Properties predicted by machine learning for possibly hypothetical materials (not calculations).

We ran ML-r2SCAN+rVV10 on the YNiBi (110) [F-43m]/TaSb2 (001) [C2/m] interface, coincidence cell 4 (remark: this method failed a lab check) and found that its interfacial work of separation is 2.38 J/m2.
We ran ML-DFT (r2SCAN) on GaIr2Ge (space group Fm-3m) and found that its formation energy per atom is -0.11 eV per atom.
We ran ML-r2SCAN and HSE06 on Zr3Er2K6SO14 (space group P-1) and found that its static relative permittivity is 15.0.
We ran ML-DFT (r2SCAN) on LuNaTe2 (space group R-3m) (at T = 300 K) and found that its κL (isotopically pure) is 2.45 W m-1 K-1.